Estimates from a network trained on simulations for possibly hypothetical materials:

Calculations on SrFe4 (I4/mmm, tetragonal) with ML-r2SCAN yield a compression modulus of 62 GPa.